Surrogate-model predictions

At the ML-estimated HSE06 level, Cu on Hf's site next to Sr on Hf's site in HfO2 [Pca21] (remark: shallow levels aren't counted) shows a transition level above valence band (-2/-3) of 1.76 eV. According to ML-predicted HSE06, a zirconium-site vacancy next to a substitutional calcium impurity at the hafnium site in ordered Hf0.5Zr0.5O2 [No. 7] (ordered alloy phase) has a binding energy (positive if they attract) (Ca_Hf(-2) + v_Zr(-1) → Ca_Hf–v_Zr(-3)) of 0.32 eV. According to ML-HSE06, a zinc-on-gallium antisite next to a substitutional sodium impurity at the indium site in IGZO [No. 10] (ordered alloy phase) has a binding energy (positive if they attract) (between neutral defects) of 0.34 eV. According to ML-predicted HSE06, an oxygen-site vacancy next to a substitutional niobium impurity at the gallium site in monoclinic gallia (remark: shallow levels aren't counted) has a transition level above valence band (+2/+1) of 2.63 eV. According to ML-r²SCAN, Cr(i) diffusion in anatase titania [No. 141] (q = +2) has a migration barrier of 1.03 eV. According to ML-predicted HSE06, a substitutional niobium impurity at the aluminum site next to a substitutional nitrogen impurity at the oxygen site in theta-aluminium oxide (remark: shallow levels aren't counted) has a transition level above valence band (0/-1) of 5.33 eV. At the ML-r²SCAN level, Sb(i) diffusion in zincblende zinc telluride [No. 216] (q = 0) shows a migration barrier of 0.56 eV. According to ML-HSE06, a vacancy of N next to interstitial Li in wurtzite GaN [P63mc] (remark: shallow levels aren't counted) has a transition level above valence band (+1/0) of 2.41 eV.